Estimates, from a fitted model

ML-estimated thermal conductivity κ [W/(m K)]
Na₃CeBi₂ | 1.29
Ga₀.₉₅B₀.₀₅N | 34.2
Gd₆I₇ | 1.08
Mo₂Si | 19.6
Cd₀.₈Be₀.₂Se | 2.27
Co₂₁B₆O₂ | 7.0
MgFe₃F₁₁ | 4.10
MnIS3 | 1.84